Predictions of a model fitted to DFT for real and hypothetical materials

Within ML-r²SCAN+rVV10, Ti<sub>5</sub>Te<sub>4</sub>(100) covered by PdCoO<sub>2</sub>(01-12), coincidence cell 3 (remark: this method failed a lab check) is found to have a work of separation of 1.14 J/m². Within ML-r²SCAN+rVV10, InSb(110) covered by Ti<sub>2</sub>InN(0001), coincidence cell 2 (remark: this method failed a lab check) is found to have a work of separation of 2.57 J/m². P63/mmc Nb4AlC3(0001) on F-43m BAs(111)B was studied in ML-r²SCAN+rVV10 (remark: this method failed a lab check), where its work of separation equals 3.46 J/m². I4/mcm Mo5Si3(110) on R-3m GaGeTe(0001) was studied in ML-r²SCAN+rVV10 (remark: this method failed a lab check), where its work of separation equals 1.09 J/m². Within ML-r²SCAN+rVV10, P63/mcm Nb5N6(10-10) on Fm-3m PbSe(100) (remark: this method failed a lab check) is found to have a work of separation of 1.92 J/m². Within ML-r²SCAN+rVV10, InGaAs<sub>2</sub>(100) [zincblende (110)] covered by SiC(100) (F-43m) (remark: this method failed a lab check) is found to have a work of separation of 2.86 J/m². R-3c TeO3(0001) on P3121 AlPO4(0001) was studied in ML-r²SCAN+rVV10 (remark: this method failed a lab check), where its work of separation equals 2.95 J/m². Within ML-r²SCAN+rVV10, CdCl<sub>2</sub>(0001) covered by Pt(110) (remark: this method failed a lab check) is found to have a work of separation of 0.50 J/m². Within ML-r²SCAN+rVV10, P212121 Rb2S5(001) on P63mc CdS(11-20) (remark: this method failed a lab check) is found to have a work of separation of 0.36 J/m². Within ML-r²SCAN+rVV10, 4H SiC(10-10) covered by Ta<sub>4</sub>AlC<sub>3</sub>(0001) (remark: this method failed a lab check) is found to have a work of separation of 4.15 J/m². Within ML-r²SCAN+rVV10, P6222 NbGe2(10-10) on Fm-3m TiC(100) (remark: this method failed a lab check) is found to have a work of separation of 2.37 J/m². HfPdSn(110) covered by CaPtO<sub>3</sub>(110) was studied in ML-r²SCAN+rVV10 (remark: this method failed a lab check), where its work of separation equals 4.25 J/m². Within ML-r²SCAN+rVV10, SrSnO<sub>3</sub>(010) covered by Mg<sub>2</sub>Ge(111) (remark: this method failed a lab check) is found to have a work of separation of 2.10 J/m². RbSmSe<sub>2</sub>(10-14) covered by orthorhombic BaTiO<sub>3</sub>(010) was studied in ML-r²SCAN+rVV10 (remark: this method failed a lab check), where its work of separation equals 0.76 J/m². Pnma GeS(100) on Immm LiC(112) was studied in ML-r²SCAN+rVV10 (remark: this method failed a lab check), where its work of separation equals 0.35 J/m². SnSb<sub>2</sub>Te<sub>4</sub>(0001) covered by Na<sub>2</sub>Te(111) was studied in ML-r²SCAN+rVV10 (remark: this method failed a lab check), where its work of separation equals 0.26 J/m². Within ML-r²SCAN+rVV10, CdTe(100) covered by Na<sub>3</sub>Sb(10-10), coincidence cell 2 (remark: this method failed a lab check) is found to have a work of separation of 0.73 J/m². Within ML-r²SCAN+rVV10, VH<sub>2</sub>(111) covered by Nb<sub>3</sub>Sn(111) (remark: this method failed a lab check) is found to have a work of separation of 2.82 J/m². Within ML-r²SCAN+rVV10, TaNi<sub>3</sub>(010) covered by PdTe(10-10) (remark: this method failed a lab check) is found to have a work of separation of 2.96 J/m². Within ML-r²SCAN+rVV10, Rb<sub>2</sub>Se(111) covered by YB<sub>6</sub>(111) (remark: this method failed a lab check) is found to have a work of separation of 0.35 J/m². LaOBr(001) covered by YB<sub>12</sub>(110) was studied in ML-r²SCAN+rVV10 (remark: this method failed a lab check), where its work of separation equals 0.35 J/m². Within ML-r²SCAN+rVV10, cubic C(110) covered by Li<sub>2</sub>CN<sub>2</sub>(101), coincidence cell 2 (remark: this method failed a lab check) is found to have a work of separation of 0.82 J/m². Within ML-r²SCAN+rVV10, TiSi<sub>2</sub>(021) (Cmcm) covered by PdCoO<sub>2</sub>(01-12), coincidence cell 4 (remark: this method failed a lab check) is found to have a work of separation of 2.46 J/m². Fm-3m Ag(100) on Cmc21 MoP2(010) was studied in ML-r²SCAN+rVV10 (remark: this method failed a lab check), where its work of separation equals 1.54 J/m². Within ML-r²SCAN+rVV10, P63mc Ru7B3(11-20) on Fd-3m Ge(110) (remark: this method failed a lab check) is found to have a work of separation of 3.52 J/m². Within ML-r²SCAN+rVV10, Cu(111) covered by Ba<sub>3</sub>SnO(111), coincidence cell 2 (remark: this method failed a lab check) is found to have a work of separation of 1.98 J/m². tetragonal BaTiO<sub>3</sub>(110) covered by SmSF(001) was studied in ML-r²SCAN+rVV10 (remark: this method failed a lab check), where its work of separation equals 1.18 J/m². Rb<sub>2</sub>Se(111) covered by TiIr<sub>3</sub>(111) was studied in ML-r²SCAN+rVV10 (remark: this method failed a lab check), where its work of separation equals 0.72 J/m². Within ML-r²SCAN+rVV10, NiO(100) covered by AgInSe<sub>2</sub>(103) (remark: this method failed a lab check) is found to have a work of separation of 0.66 J/m². PtF<sub>4</sub>(100) covered by HoHg(111) was studied in ML-r²SCAN+rVV10 (remark: this method failed a lab check), where its work of separation equals 6.05 J/m². SrO(100) covered by TiAlN<sub>2</sub>(001) [rock salt (100)] was studied in ML-r²SCAN+rVV10 (remark: this method failed a lab check), where its work of separation equals 0.95 J/m². Si(111) covered by AuBr(001), coincidence cell 2 was studied in ML-r²SCAN+rVV10 (remark: this method failed a lab check), where its work of separation equals 0.81 J/m².